Predictions of a model fitted to DFT for possibly hypothetical materials (not calculations).

Calculations on melt-quenched amorphous Bi2O3-Al2O3-Nb2O5 (molar ratio 49:26:25) with ML-r2SCAN meta-GGA (remark: a learned potential made the glass) yield a static dielectric constant of 22.
With ML-r2SCAN meta-GGA, we obtain for a (10-11)-oriented surface of Ag2Ni3Ba (P6/mmm) a work function of 3.3 eV.